Within ML-DFT-r2SCAN, AgPd9Ni2 (P4/mmm) is found to have a bare Drude plasma energy of 5.4 eV.

Within ML-DFT-r2SCAN, Li4Ir4Sr (210) (P42/n) is found to have an average surface stress (f_xx + f_yy)/2 (positive in tension) of 1.0 N/m.

Within ML-DFT-r2SCAN, Mn2RhPt (Pmmm) is found to have a hydrostatic bulk modulus of 179 GPa.

Sn4Au2Ir (C2/m) was studied in ML-DFT-r2SCAN, where its spectral reflectance R(λ) at 633 nm equals 60 %.